A fitted model's guesses for known or invented materials (not simulated directly):

When Fr2NiF4 (P-62m) is calculated with ML-r²SCAN+U+rVV10, the estimated band gap is 4.75 eV.